Surrogate-model predictions

{"formula": "monoclinic HfZrO₄", "sg": "Pc, #7", "case": "Ag_Zr–Crᵢ center, ordered alloy phase", "xc": "estimated hybrid DFT (HSE06)", "remark": "shallow levels aren't counted", "(1−/2−) charge transition level above the VBM [eV]": 3.57}
{"formula": "2H-WS2", "sg": "P63/mmc", "case": "Ag on W's site next to Re on W's site", "xc": "surrogate hybrid DFT (HSE06)", "remark": "shallow levels aren't counted", "(1−/2−) charge transition level above the VBM [eV]": 1.01}
{"formula": "hexagonal GaN", "case": "Lu_Ga–V_Ga center", "xc": "ML-estimated hybrid DFT (HSE06)", "remark": "shallow levels aren't counted", "(1−/2−) charge transition level above the VBM [eV]": 1.82}
{"formula": "orthorhombic Si₂N₂O", "sg": "Cmc2₁, #36", "case": "Cl_N–O_N center", "xc": "surrogate hybrid DFT (HSE06)", "remark": "shallow levels aren't counted", "(1+/1−) charge transition level above the VBM [eV]": 4.37}
{"formula": "corundum (Al₂O₃)", "case": "Cd_Al–Ge_Al center", "xc": "ML-hybrid DFT (HSE06)", "remark": "shallow levels aren't counted", "(1+/0) charge transition level above the VBM [eV]": 0.53}
{"formula": "monoclinic InGaZnO₄", "sg": "P2/m, #10", "case": "Ba_Ga–Hf_Zn center, ordered alloy phase", "xc": "surrogate hybrid DFT (HSE06)", "remark": "shallow levels aren't counted", "(3+/2+) charge transition level above the VBM [eV]": 0.19}
{"formula": "zinc-blende SiGe", "sg": "F4̄3m, #216", "case": "P_Si–S_Ge center, ordered alloy phase", "xc": "ML-hybrid DFT (HSE06)", "remark": "shallow levels aren't counted", "(1+/0) charge transition level above the VBM [eV]": 0.99}
{"formula": "4H-SiC", "sg": "P63mc", "case": "Cl on Si's site next to interstitial Fe", "xc": "ML-estimated hybrid DFT (HSE06)", "remark": "shallow levels aren't counted", "(3+/2+) charge transition level above the VBM [eV]": 0.6}
{"formula": "2H-AlN", "case": "Ca_Al–Nᵢ center", "xc": "ML-hybrid DFT (HSE06)", "remark": "shallow levels aren't counted", "(2+/1+) charge transition level above the VBM [eV]": 1.05}
{"formula": "beta-Ga₂O₃", "case": "C_O–Mnᵢ center", "xc": "ML-estimated hybrid DFT (HSE06)", "remark": "shallow levels aren't counted", "(7+/6+) charge transition level above the VBM [eV]": 0.76}
{"formula": "cuprite (Cu₂O)", "case": "Zr_Cu–Liᵢ center", "xc": "surrogate hybrid DFT (HSE06)", "remark": "shallow levels aren't counted", "(1+/0) charge transition level above the VBM [eV]": 1.25}
{"formula": "diamond cubic Si", "sg": "Fd3̄m, #227", "case": "Ag_Si–Bi_Si center", "xc": "ML-estimated hybrid DFT (HSE06)", "remark": "shallow levels aren't counted", "(1+/0) charge transition level above the VBM [eV]": 0.33}
{"formula": "C", "sg": "Fd-3m", "case": "Ag on C's site next to Zr on C's site", "xc": "surrogate hybrid DFT (HSE06)", "remark": "shallow levels aren't counted", "(1+/0) charge transition level above the VBM [eV]": 1.08}
{"formula": "cubic MgO", "sg": "Fm3̄m, #225", "case": "F_O–Mn_Mg center", "xc": "ML-predicted hybrid DFT (HSE06)", "remark": "shallow levels aren't counted", "(2+/1+) charge transition level above the VBM [eV]": 1.83}
{"formula": "rutile GeO₂", "case": "Ga_Ge–Ga_O center", "xc": "surrogate hybrid DFT (HSE06)", "remark": "shallow levels aren't counted", "(1−/2−) charge transition level above the VBM [eV]": 3.35}
{"formula": "monoclinic HfO2", "sg": "P21/c", "case": "Ca on Hf's site next to I on O's site", "xc": "ML-hybrid DFT (HSE06)", "remark": "shallow levels aren't counted", "(1+/1−) charge transition level above the VBM [eV]": 1.79}
{"formula": "hexagonal La₂O₃", "case": "As_O–Lu_La center", "xc": "estimated hybrid DFT (HSE06)", "remark": "shallow levels aren't counted", "(5+/3+) charge transition level above the VBM [eV]": 1.78}
{"formula": "cubic GaP", "case": "V_P–Oᵢ center", "xc": "ML-hybrid DFT (HSE06)", "remark": "shallow levels aren't counted", "(1+/1−) charge transition level above the VBM [eV]": 1.23}
{"formula": "tetragonal SrTiO₃", "sg": "I4/mcm, #140", "case": "Fe_Ti–Zr_Ti center", "xc": "ML-estimated hybrid DFT (HSE06)", "remark": "shallow levels aren't counted", "(1−/2−) charge transition level above the VBM [eV]": 3.15}
{"formula": "rutile SnO₂", "sg": "P4₂/mnm, #136", "case": "Ag_Sn–Niᵢ center", "xc": "ML-hybrid DFT (HSE06)", "remark": "shallow levels aren't counted", "(1+/0) charge transition level above the VBM [eV]": 1.13}
{"formula": "monoclinic ZrO₂", "sg": "P2₁/c, #14", "case": "Ta_Zr–Kᵢ center", "xc": "surrogate hybrid DFT (HSE06)", "remark": "shallow levels aren't counted", "(0/1−) charge transition level above the VBM [eV]": 5.11}
{"formula": "bixbyite In₂O₃", "case": "Ga_In–P_O center", "xc": "surrogate hybrid DFT (HSE06)", "remark": "shallow levels aren't counted", "(5+/3+) charge transition level above the VBM [eV]": 1.31}
{"formula": "zircon (ZrSiO₄)", "case": "Se_O–Mnᵢ center", "xc": "surrogate hybrid DFT (HSE06)", "remark": "shallow levels aren't counted", "(3+/2+) charge transition level above the VBM [eV]": 1.89}
{"formula": "h-BN", "sg": "P63/mmc", "case": "C on B's site next to Si on B's site", "xc": "ML-hybrid DFT (HSE06)", "remark": "shallow levels aren't counted", "(0/1−) charge transition level above the VBM [eV]": 4.79}
{"formula": "zinc-blende GaSb", "case": "W_Ga–Crᵢ center", "xc": "ML-predicted hybrid DFT (HSE06)", "remark": "shallow levels aren't counted", "(0/1−) charge transition level above the VBM [eV]": 0.7}
{"formula": "alpha-quartz SiO₂", "sg": "P3₂21, #154", "case": "N_O–Oᵢ center", "xc": "ML-predicted hybrid DFT (HSE06)", "remark": "shallow levels aren't counted", "(1+/0) charge transition level above the VBM [eV]": 1.83}
{"formula": "CuAu-type InGaAs₂", "case": "Sn_Ga–Ta_Ga center, ordered alloy phase", "xc": "ML-hybrid DFT (HSE06)", "remark": "shallow levels aren't counted", "(2+/1+) charge transition level above the VBM [eV]": 0.35}